According to ML-DFT-r2SCAN, tetragonal BaRu2Sr2 (I4/mmm) has a lowest plasmon of 7 eV. According to ML-DFT-r2SCAN, AgZn8Ge5 (P4mm) has a lowest plasmon of 14 eV. At the ML-DFT-r2SCAN level, Mg6V9Pt3W (P-1) shows a lowest plasmon of 15 eV. According to ML-DFT-r2SCAN, cubic Ca6Mg23 (Fm-3m) has a lowest plasmon of 10 eV.